a-Al2O3–GeO2–WO3 (36.1 mol% Al2O3, 35.4 mol% GeO2, 28.6 mol% WO3) / ML-r²SCAN with HSE06's shift (remark: a learned potential made the glass; this method failed a lab check) / predicted E_Tauc: 4.5 eV
Sn3Al gate electrode on ZrO2 / ML-r2SCAN (remark: a learned potential made the glass; this method failed a lab check) / effective work function (EWF): 3.9 eV
crystalline HfSc on amorphous ZrO2 / ML-r2SCAN (remark: a learned potential made the glass; this method failed a lab check) / effective work function (EWF): 3.5 eV
KxAg1−xNbO3 (x = 0.5)/CaTiO3, strained to PrScO3 (001) / an ML model of a dielectric-dependent hybrid+SOC (remark: this method failed a lab check) / valence-band edge of K0.5Ag0.5NbO3 above that of CaTiO3: 0.3 eV
Cr3C2(001) [Pnma] on a LaAsTe(101) [Pnma] substrate / ML-r²SCAN+rVV10 with HSE06 band edges (remark: this method failed a lab check) / n-type Schottky barrier height: 0.1 eV
YInSiO5 (Pbam) / ML-r2SCAN / formation energy per atom: -2.9 eV/atom
GaAs1−xSbx (x = 0.6875)/Al0.5625Ga0.4375As0.625Sb0.375, strained to InP (001) / ML-HSE06+SOC (remark: this method failed a lab check) / valence-band edge of GaAs0.3125Sb0.6875 above that of Al0.5625Ga0.4375As0.625Sb0.375: 0.5 eV
Cu3Au(111) on Ca-ended CaTiO3(010) (orthorhombic perovskite structure) / ML-r²SCAN+rVV10 with HSE06 band edges / n-type Schottky barrier height: 1.3 eV
ZnxCd1−xSe (x = 0.8125)/ZnxCd1−xS (x = 0.6875), strained to GaAs (001) / ML-HSE06+SOC (remark: this method failed a lab check) / valence-band edge of Zn0.8125Cd0.1875Se above that of Zn0.6875Cd0.3125S: 0.6 eV
a-Te40Al38Zn22 / ML-r²SCAN+rVV10 (remark: a learned potential made the glass) / ΔE_form: -0.4 eV/atom
NiF2(100) [P4_2/mnm] covered by Ti(0001) [P6_3/mmc] / ML-r²SCAN+rVV10 (remark: this method failed a lab check) / interfacial work of separation: 3.1 J/m^2
In0.125Al0.6875Ga0.1875N/Al0.5Ga0.5N on ZnO(0001) / ML-HSE06+SOC (remark: this method failed a lab check) / valence-band edge of In0.125Al0.6875Ga0.1875N above that of Al0.5Ga0.5N: -0.1 eV